# ML estimates for real and hypothetical materials

ML-r²SCAN run on a-HfO₂ covered by Pb₃Pt (remark: a learned potential made the glass) finished: unrelaxed Wad = 0.25 J/m²
ML-HSE06 + SOC run on HgₓCd₁₋ₓS (x = 0.5625)/InAs₁₋ₓPₓ (x = 0.875) heterojunction (substrate: InP(001)) (remark: this method failed a lab check) finished: conduction band offset Ec(InAs₀.₁₂₅P₀.₈₇₅) − Ec(Hg₀.₅₆₂₅Cd₀.₄₃₇₅S) = 0.67 eV
ML-r²SCAN run on Cs2SrHgBi2 (Pmc21) finished: effective mass (holes) = 0.60 m₀
ML-r²SCAN run on K3Cu(CN)4 (R3c) (remark: without LO-TO splitting) finished: top zone-centre optical mode = 2221 1/cm
ML-r2SCAN+rVV10 run on ordered NaHg₀.₅Zn₀.₅As (P6₃mc) finished: rigidity modulus = 24.7 GPa
ML-r2SCAN+rVV10 run on amorphous Sb6S94 (remark: a learned potential made the glass) finished: Young's modulus E = 10.6 GPa
ML-r²SCAN run on La2Sc7Zn2CoSn3 (P-3m1) finished: rigidity modulus = 39.7 GPa
ML-HSE06 + SOC run on ZnTe/In₀.₁₈₇₅Ga₀.₈₁₂₅As₀.₁₂₅Sb₀.₈₇₅ heterojunction (substrate: InP(110)) (remark: this method failed a lab check) finished: valence band offset Ev(ZnTe) − Ev(In₀.₁₈₇₅Ga₀.₈₁₂₅As₀.₁₂₅Sb₀.₈₇₅) = -0.82 eV
ML-r²SCAN run on SmBCo (Cmcm), v(Co)× center, Co-rich growth conditions finished: formation enthalpy = 1.51 eV
ML-r2SCAN+rVV10 with HSE06 band edges run on Mo(110)–C(001) (diamond type) interface finished: n-type Schottky barrier height = 4.25 eV
ML-HSE06 + SOC run on In₀.₂₅Al₀.₃₁₂₅Ga₀.₄₃₇₅N/In₀.₁₂₅Al₀.₄₃₇₅Ga₀.₄₃₇₅N heterojunction (substrate: GaN(0001)) (remark: this method failed a lab check) finished: conduction band offset Ec(In₀.₁₂₅Al₀.₄₃₇₅Ga₀.₄₃₇₅N) − Ec(In₀.₂₅Al₀.₃₁₂₅Ga₀.₄₃₇₅N) = 0.43 eV
ML-r²SCAN run on HfSi₂ deposited on GaN(0001) finished: interface energy E_int = 0.32 J/m²
ML-HSE run on La₂MoO₆ (P2₁2₁2₁) finished: static dielectric constant κ = 23.7
ML-HSE06 + SOC run on InₓAl₁₋ₓAs (x = 0.5)/In₀.₅₆₂₅Al₀.₀₆₂₅Ga₀.₃₇₅As heterojunction (substrate: GaAs(001)) (remark: this method failed a lab check) finished: conduction band offset Ec(In₀.₅₆₂₅Al₀.₀₆₂₅Ga₀.₃₇₅As) − Ec(In₀.₅Al₀.₅As) = -0.49 eV
ML-r2SCAN+rVV10 with HSE06 band edges run on Im-3m Li(100) on F-43m BN(100), fit 2 (remark: this method failed a lab check) finished: n-type Schottky barrier height = 2.67 eV
ML-r²SCAN run on (0 0 1)-oriented C₉H₁₀N₂O₅ surface (P-1), from the bulk band edges finished: ionization potential = 6.02 eV
ML-r2SCAN+rVV10 with HSE06 band edges run on TiN(001)–β-NaFeO2-structured LiGaO₂(010) interface finished: n-type Schottky barrier height = 0.76 eV
ML-r²SCAN run on SrBe₇Al₄N₄O₈ (P-1), at a temperature of 300 K finished: phonon thermal conductivity of the isotopically pure crystal = 9.1 W/(m K)
ML-r²SCAN run on RaSb₂O₆ (P2₁2₁2₁) finished: rigidity modulus = 51 GPa
ML-r²SCAN run on Mo₂GeC (P6₃/mmc), germanium–carbon anti-site defect pair, charge: 0 finished: energy cost of swapping two nearby atoms = 2.54 eV
ML-r2SCAN+rVV10 run on amorphous Cu53Al35Ca12 oxynitride with 17% N (remark: a learned potential made the glass) finished: Young's modulus E = 97 GPa
ML-r²SCAN run on Mg (Fm-3m), dilute Zr solute finished: solution energy referenced to the solute's elemental chemical potential = 0.59 eV
ML-r²SCAN run on Sr₃Mg₆Ag₄Au₈ (I4/mmm) finished: rigidity modulus = 22.6 GPa
ML-r2SCAN+rVV10 run on CsYbSe2 (P63/mmc) finished: unscreened plasma frequency = 0.83 eV
ML-r²SCAN run on MgGeSe₂ (P-3m1) finished: effective mass (holes) = 0.48 m₀
ML-r2SCAN+rVV10 with HSE06 band edges run on Pnma Ca2SiO4(010) on C2/m Ga2O3(100) finished: valence band offset Ev(Ca₂SiO₄) − Ev(Ga₂O₃) = 0.45 eV
ML-r²SCAN run on Pd in Au at 650 K finished: ΔG_seg (bulk → GB) = -0.06 eV
ML-HSE06 + SOC run on In0.0625Al0.0625Ga0.875Sb/AlAs on In0.625Al0.375As(001) (remark: this method failed a lab check) finished: valence band offset Ev(In₀.₀₆₂₅Al₀.₀₆₂₅Ga₀.₈₇₅Sb) − Ev(AlAs) = 1.21 eV
ML-r²SCAN run on In₂AgZnGa (P2₁/m) finished: bulk modulus B0 = 60 GPa
ML-r²SCAN run on Be6SeS5 (C2/m) (remark: without LO-TO splitting) finished: top zone-centre optical mode = 623 1/cm
ML-r2SCAN+D3 run on glassy Si₁₄Se₈₆ (remark: a learned potential made the glass) finished: formation energy per atom (ΔEf) = -0.11 eV per atom
ML-r²SCAN run on (11-21)-oriented Nb₃AlB₈ surface (P6/mmm) finished: surface formation energy = 1.74 J/m²